Estimates, from a fitted model

Columns: ML-estimated band gap E_g [electron volts]; ML-estimated Debye temperature Θ_D [kelvins]
AlCr4SbS9: 1.03, 349
AlTaSeO6: 4.51, 387
Pd0.6Pt0.4Se2: 0.67, 209
Be0.9Hg0.1SnAs2: 0.99, 321
RbLiTm8O13: 5.63, 380
RbAl0.04I3Au0.96: 1.13, 98.6
Ir2TaO6: 1.21, 420
Eu2S2O: 1.66, 268
trigonal CdAg(SSe3)2 (#163): 1.82, 173
F6O2SeSBr2: 3.17, 151
B0.02C0.98: 4.46, 1903
Mg2ScTaO6: 4.99, 570
I0.3Te0.7: 0.93, 131
triclinic Sb3Se4Cl (#2): 1.34, 171
monoclinic Na3Ta2AsS11 (#9): 2.19, 220
monoclinic Ba2CoSi0.5Ge1.5O7 (#15): 3.38, 360
KLi2Sb: 1.49, 271
CsC2: 3.94, 145
Cs3As0.3P0.7W3O13: 3.42, 262
rhombohedral Lu2S2.85Se0.15 (#167): 3.05, 261
ScNb2NO5: 2.52, 538
K2Ag2Sb2Se5: 1.62, 154
cubic Ni0.22Zn0.78O (#225): 3.57, 511
Tl0.1TePb0.9: 0.30, 163
Rb10Ge4Zn4S17: 3.30, 200
LuCuSeCl2: 2.77, 201
Eu2Ge(OCl)2: 2.03, 249
CuHgSeF: 1.73, 158
Ga0.3In0.7P: 1.71, 335
HgMgGeSe4: 1.91, 196
BaNi0.02Fe1.98S3: 0.13, 247
LaMnGe2O7: 2.95, 408